These calculated values have been blurred a little, so none is exact

[approximate HSE06] α-quartz SiO2, substitutional sulfur on the oxygen sublattice beside arsenic in place of one silicon atom: binding energy (positive if they attract) (As_Si(0) + S_O(0) → As_Si–S_O(0)) = 1.12 eV
[approximate HSE06] wurtzite BeO, H interstitial: +1/-1 thermodynamic level (from VBM) = 6.19 eV
[approximate HSE06] diamond-cubic Ge (space group Fd-3m), As on Ge's site next to P on Ge's site: complex binding energy for total charge 0 = 0.16 eV
[approximate HSE06] AlN, substitutional B on the Al sublattice diffusing with a Al vacancy carrying total charge -3, wurtzite: activation energy for migration (within the (0 0 1) plane) = 1.89 eV
[approximate HSE06] monoclinic HfO2, Sn atom occupying a Hf site beside Ba replacing a Hf atom (remark: some electrons of Ba_Hf–Sn_Hf(-4) may be the host's own; the host may rearrange around Ba_Hf–Sn_Hf(-4)): E(-2/-4) − E_VBM = 5.08 eV
[approximate HSE06] HfZrO4 (space group Pc), nearest-neighbor pair of substitutional Y on the Zr sublattice and W in place of one Hf atom, an ordered alloy: fixed-charge binding energy (q = -3) = -0.48 eV
[approximate HSE06] c-In2O3, complex of silicon at an indium site and an O_i interstitial: +2/+1 level, VBM-referenced = 0.43 eV
[approximate HSE06] wurtzite GaN (space group P63mc), first-neighbour pair formed by the H_i defect and the Fe-on-Ga substitution: energy gain upon Fe_Ga(0) + H_i(+1) → Fe_Ga–H_i(+1) = 0.01 eV
[approximate HSE06] α-Al2O3, F_O-Zn_Al complex: binding energy (positive if they attract) (F_O(-1) + Zn_Al(-1) → F_O–Zn_Al(-2)) = 0.88 eV
[approximate HSE06] 4H-SiC (space group P63mc), 1NN complex of a vacant C site with the As_Si substitutional defect (remark: at or just beyond a band edge in HSE06): thermodynamic charge transition level (-1/-2) from the valence band = 3.15 eV
[approximate HSE06] cubic Y2O3 (space group Ia-3), N on O's site: position of the +2/0 level above the VBM = 2.22 eV
[approximate HSE06] beta-Ga2O3 (space group C2/m), single Ge atom replacing Ga directly beside the O_i defect: binding energy (positive if they attract) (Fermi level at mid-gap) = 0.11 eV
[approximate HSE06] monoclinic ZrO2, Ta on Zr's site next to a vacancy of O: fixed-charge binding energy for Ta_Zr(0) + v_O(-1) → Ta_Zr–v_O(-1) = 0.78 eV
[approximate r2SCAN] ZnO (space group P63mc), vacancy-mediated beryllium diffusion, wurtzite, on Zn's site, paired with a vacancy of Zn, charge -2: migration barrier (in all three dimensions) = 1.25 eV
[approximate HSE06] C-type Sc2O3, complex of fluorine at an oxygen site and fluorine on the oxygen site: binding energy (positive if they attract) (between neutral defects) = -0.2 eV
[approximate HSE06] rutile SnO2 (space group P42/mnm), Ta atom occupying a Sn site next to a vacant Sn site (remark: the host may rearrange around Ta_Sn–v_Sn(0); Ta_Sn–v_Sn can rearrange into a lower defect; the host may rearrange around v_Sn(-1); v_Sn can rearrange into a lower defect): complex binding energy, Ta_Sn(+1) + v_Sn(-1) → Ta_Sn–v_Sn(0) = 1.45 eV
[approximate HSE06] 2H-MoS2 (space group P63/mmc), complex of substitutional Cl on the S sublattice and Re in place of one Mo atom: transition level for +2/+1 relative to the VBM = 0.46 eV
[approximate HSE06] zinc-blende InP (space group F-43m), nearest-neighbour pair of the Cd_In substitutional defect and substitutional S on the P site: binding energy at E_F = the conduction band's bottom = 0.43 eV
[approximate HSE06] zinc-blende ZnSe (space group F-43m), H interstitial next to an extra, interstitial H atom: binding energy for E_F pinned at mid-gap = 1.51 eV
[approximate r2SCAN] LiTaO3 (space group R3c), interstitial Au in charge state +3, rhombohedral: migration barrier (in all three dimensions) = 1.97 eV
[approximate HSE06] rock-salt MgO, F_O-Ti_Mg complex: +1/0 charge-state transition energy above the VBM = 6.69 eV
[approximate r2SCAN] GaP (space group F-43m), migration of interstitial carbon, zinc-blende, charge 0: migration energy (in all three dimensions) = 0.82 eV
[approximate HSE06] C (space group Fd-3m), substitutional Ge on the C sublattice next to substitutional O on the C sublattice: -1/-2 level below the conduction band minimum = 0.68 eV
[approximate HSE06] hafnon, HfSiO4, vacant O site immediately neighbouring one Si atom in place of a host Hf atom: 0/-1 thermodynamic level (from VBM) = 5.44 eV
[approximate HSE06] cuprite (Cu2O), empty O lattice site adjacent to substitutional Cl on the O site: binding energy (Fermi level at the valence band's top) = 0.51 eV
[approximate HSE06] rhombohedral perovskite LaAlO3, nearest-neighbor pair of N on the O site and Hf replacing an Al atom: +2/0 thermodynamic level below the CBM = 4.54 eV
[approximate HSE06] bulk 2H-WS2, vacancy of W next to interstitial H: fixed-charge binding energy for v_W(-2) + H_i(0) → v_W–H_i(-2) = 2.52 eV
[approximate HSE06] In0.5Ga0.5As, with In and Ga in alternate (001) planes (the real alloy is mostly random), complex of an empty As lattice site and Sn substituting for In at nearest-neighbour separation: binding energy for Sn_In(+1) + v_As(+1) → Sn_In–v_As(+2) = -0.2 eV
[approximate HSE06] zinc-blende GaAs, In_Ga-O_As pair: binding energy (attraction positive) for In_Ga(0) + O_As(+1) → In_Ga–O_As(+1) = 0.03 eV
[approximate HSE06] InGaZnO4 (space group P2/m), complex of fluorine in place of one oxygen atom and a Hf_In substitution, an ordered alloy: pair binding energy at total charge +2 = -0.2 eV
[approximate r2SCAN] zircon, ZrSiO4, S(i)^+2: migration barrier (along [0 0 1]) = 1.41 eV
[approximate HSE06] zinc-blende CdTe (space group F-43m), As on Te's site next to As on Te's site (remark: the host may rearrange around As_Te–As_Te(0)): binding energy in the neutral charge state = 0.88 eV